These calculated values have been blurred a little, so none is exact.

Entry for substitutional carbon on the oxygen site (C(O)) in c-indium(III) oxide (remark: the host may rearrange around C_O(+4)): approximate HSE06 metastable transition level above valence band (+5/+4) = 1.50 eV.
In the approximate HSE06 description of the magnesium-silicon pair (Mg(Hf)–Si(Hf)) in ordered Hf0.5Zr0.5O2 (Pc, alloy with ordered site occupancy) (remark: some electrons of Mg_Hf–Si_Hf(-4) may be the host's own; Mg_Hf–Si_Hf(-4) may not be converged), the metastable transition level above valence band (-3/-4) is 5.6 eV.
Applied to the magnesium-scandium pair (Mg(Hf)–Sc(Hf)) in monoclinic hafnia, approximate HSE06 gives the metastable transition level above valence band (-2/-3) as 1.42 eV.
Entry for the gallium-tantalum pair (Ga(Zr)–Ta(Zr)) in monoclinic zirconium dioxide (remark: some electrons of Ga_Zr–Ta_Zr(-3) may be the host's own): approximate r2SCAN metastable transition level above valence band (-2/-3) = 4.92 eV.
Approximate PBE0 puts the metastable transition level above valence band (-1/-2) for the fluorine-vacancy pair (F(O)–V(O)) in ordered Hf0.5Zr0.5O2 (Pc, alloy with ordered site occupancy) at about 5.13 eV.
We consider N on O's site next to interstitial H in cubic Sc2O3 (Ia-3), for which the approximate r2SCAN metastable transition level above valence band (+2/+1) is 0.69 eV.
[approximate HSE06] The metastable transition level above valence band (+1/0) for the silicon-hydrogen pair (Si(Ge)–H(i)) in α-quartz germania is about 4.70 eV.
Approximate HSE06 predicts the metastable transition level above valence band (-1/-2) for Mg on Sc's site next to Zr on Sc's site in cubic Sc2O3 (Ia-3) to be 5.74 eV.
Question: For the carbon-copper pair (C(O)–Cu(i)) in monoclinic hafnia (P21/c) (remark: C_O–Cu_i(+5) may not be converged; a level of C_O–Cu_i may be missing), what is the metastable transition level above valence band (+6/+5) in approximate HSE06? Answer: 1.03 eV.
Within the approximate HSE06 approximation, the metastable transition level above valence band (+1/0) for O on As's site next to Sn on Ga's site in zinc-blende GaAs (F-43m) takes the value about -0.01 eV.
Applied to a vacancy of O next to a vacancy of O in HfSiO4 (I41/amd), approximate r2SCAN gives the metastable transition level above valence band (+3/+2) as 1.2 eV.
With approximate r2SCAN, the metastable transition level above valence band (+1/0) for the fluorine-vacancy pair (F(O)–V(O)) in A-lanthana is 3.91 eV.
[approximate r2SCAN] The metastable transition level above valence band (-1/-2) for the boron-vacancy pair (B(Si)–V(O)) in hafnon (hafnium silicate) is 6.45 eV.
Our approximate r2SCAN estimate of the metastable transition level above valence band (+1/0) for the beryllium-vacancy pair (Be(In)–V(P)) in zinc-blende indium phosphide (F-43m) is about 0.55 eV.
Next is the magnesium-magnesium pair (Mg(Ti)–Mg(Ti)) in anatase titanium dioxide (remark: the host may rearrange around Mg_Ti–Mg_Ti(-1)), where approximate HSE06 puts the metastable transition level above valence band (-1/-2) at about 2.03 eV.
Result for the hydrogen-hydrogen pair (H(i)–H(i)) in monoclinic hafnia (P21/c), approximate r2SCAN level, metastable transition level above valence band (-1/-2): 3.68 eV.
We consider the arsenic-vacancy pair (As(Ge)–V(O)) in rutile germania (P42/mnm), for which the approximate r2SCAN metastable transition level above valence band (+3/+2) is 0.55 eV.
